# Predictions of a model fitted to DFT for known or invented materials (not first-principles results)

Calculations on hydrogen substituting for oxygen in La1 O4 Ta1 (space group P2_1/c) with an ML model of the study of a defect (r²SCAN, against HSE06's band edges) (remark: further charges may be stable) yield an E_f(defect) at EF = (EV + EC)/2 for the most favorable chemical potentials of -0.5 eV. Calculations on lithium substituting for mercury in Hg1 S2 Zn1 (space group P-4m2) (under the most favorable growth conditions for the defect) with ML-r²SCAN with HSE06 band edges (remark: further charges may be stable) yield a formation energy (EF = Eg/2) of 0.1 eV. With ML-r²SCAN with HSE06 band edges, we obtain for interstitial calcium in Ba3 Ca1 O9 Ru2 (space group P-3m1) (under the most favorable growth conditions for the defect) (remark: further charges may be stable) a formation energy (EF = Eg/2) of 3.5 eV. Calculations on niobium substituting for tungsten in double perovskite Ca2MgWO6 (under the most favorable growth conditions for the defect) with ML-r²SCAN with HSE06 band edges (remark: further charges may be stable) yield a formation energy (EF = Eg/2) of 0.6 eV. Calculations on hydrogen in an interstitial position in Cs1 S2 Tb1 (space group R-3m) with an ML model of the study of a defect (r²SCAN+rVV10, against HSE06's band edges) (remark: further charges may be stable) yield an E_f(defect) at EF = (EV + EC)/2 for the most favorable chemical potentials of 1.5 eV. Calculations on nitrogen substituting for oxygen in C1 Ca1 O3 (space group R-3c) (under the most favorable growth conditions for the defect) with ML-r²SCAN with HSE06 band edges (remark: further charges may be stable) yield a formation energy (EF = Eg/2) of 2.4 eV. Calculations on strontium substituting for scandium in Al1 O6 Sc3 (space group R-3) (under the most favorable growth conditions for the defect) with ML-r²SCAN with HSE06 band edges (remark: further charges may be stable) yield a formation energy (EF = Eg/2) of 1.3 eV. Calculations on hydrogen in an interstitial position in Cu6 S8 Se4 Sn3 Zn3 (space group Cm) (under the most favorable growth conditions for the defect) with ML-r²SCAN with HSE06 band edges (remark: further charges may be stable) yield a formation energy (EF = Eg/2) of 1.4 eV. Calculations on a sodium vacancy defect in Al2 Ga3 Na5 P10 S30 (space group Cm) (under the most favorable growth conditions for the defect) with ML-r²SCAN+rVV10 with HSE06 band edges (remark: further charges may be stable) yield a formation energy (EF = Eg/2) of 0.0 eV. With ML-r²SCAN with HSE06 band edges, we obtain for fluorine substituting for sulfur in Cd1 Cu2 Ge1 S4 (space group Pmn2_1) (under the most favorable growth conditions for the defect) (remark: further charges may be stable) a formation energy (EF = Eg/2) of 1.3 eV. Calculations on lithium substituting for zinc in Se1 Zn1 (space group P3m1) (under the most favorable growth conditions for the defect) with ML-r²SCAN with HSE06 band edges (remark: further charges may be stable) yield a formation energy (EF = Eg/2) of -0.1 eV. With ML-r²SCAN+rVV10 with HSE06 band edges, we obtain for interstitial potassium in K6 Mn9 S8 Se4 (space group P2/c) (under the most favorable growth conditions for the defect) (remark: further charges may be stable) a formation energy (EF = Eg/2) of 1.2 eV. With ML-r²SCAN+rVV10 with HSE06 band edges, we obtain for a cadmium vacancy defect in As4 Cd1 Ge2 Mg1 (space group I-4) (under the most favorable growth conditions for the defect) (remark: further charges may be stable) a formation energy (EF = Eg/2) of 1.7 eV. With ML-r²SCAN with HSE06 band edges, we obtain for an oxygen vacancy defect in Ir2 K6 O9 (space group P2_1/c) (under the most favorable growth conditions for the defect) (remark: further charges may be stable) a formation energy (EF = Eg/2) of 0.6 eV. With ML-r²SCAN+rVV10 with HSE06 band edges, we obtain for nickel substituting for gallium in Al1 Ga1 In1 Sb3 (space group Imm2) (under the most favorable growth conditions for the defect) (remark: further charges may be stable) a formation energy (EF = Eg/2) of 1.6 eV. With ML-r²SCAN with HSE06 band edges, we obtain for N on O's site in Na10O3Cl4 (space group I4/mmm) (in the growth that favours it most) (remark: further charges may be stable) a formation energy (EF = Eg/2) of 2.1 eV.